Estimates, from a fitted model

ML-estimated band gap [eV]:
Zn₀.₈₅Mg₀.₁₅SiN₂ = 4.6
Rb₂MnS₈ = 2.1
Si₀.₀₂Ge₀.₉₈Te₄Y₄ = 0.44
Sr₀.₉Ca₀.₁O = 5.6
RbBaAsS₄ = 2.9
Ca₂Sc₂O₅ = 5.5
Ca₃Dy₂Br₂O₅ = 5.4
Cs₃Bi₀.₄₇Sb₁.₅₃Br₉ = 2.4
S(OH)₂ = 5.9
YSbO4 = 4.3
Cd₅(GaSe₄)₂ = 1.9
Sn0.78Au0.22C = 1.4
NaGdCdSe₃ = 2.5
Hg₂C₂Br₂O (space group Pnma) = 2.9
YbCsO₃ = 3.5
Gd(GaS₂)₃ = 2.8